# Surrogate-model predictions for materials that may not exist

ML-r2SCAN+rVV10 predicts that C₁₁H₁₃Cl₂N₃OPt [P1̄] has a splitting of the top two valence bands of 0.045 eV.
ML-r2SCAN+rVV10 shifted to the HSE06 gap predicts that HgHf₂Br₄ [C2/m] has a birefringence Δn at 589 nm of 0.93.